Estimates from a network trained on simulations for possibly hypothetical materials (not first-principles results):

ML-HSE06 run on BaAg2MgV2O8 (P-3), F incorporated on the O sublattice (remark: further charges may be stable) finished: (+1/0) donor level above the valence band = 2.53 eV
ML-r2SCAN+rVV10 with HSE06 band edges run on CdGeAs2 (cadmium germanium arsenide) (I-42d), In incorporated on the Cd sublattice (remark: further charges may be stable) finished: (+1/0) donor level above the valence band = 0.51 eV
ML-HSE06 run on ZrSe2 (zirconium diselenide) (P-3m1), Nb incorporated on the Zr sublattice (remark: further charges may be stable) finished: (+1/0) donor level above the valence band = 0.48 eV
ML-DD-RSH-CAM run on SeF6 (selenium hexafluoride) (C2/m), vacant F site (remark: further charges may be stable) finished: (+1/0) donor level above the valence band = 6.22 eV